{"formula": "Y2Al4O9", "sg": "Pbam", "xc": "ML-DFT-HSE06", "refractive index (RI)": 1.80}
{"formula": "monoclinic K4Y3Cu3Te10Se6", "sg": "C2/m", "xc": "ML-DFT-HSE06", "refractive index (RI)": 2.95}
{"formula": "monoclinic CaZr(PO4)2", "sg": "C2/c", "xc": "ML-DFT-r2SCAN", "refractive index (RI)": 1.75}
{"formula": "triclinic Zn4Hf3Ge3O16", "sg": "P1", "xc": "ML-r²SCAN, of the electrons alone, at long wavelengths", "refractive index (RI)": 1.96}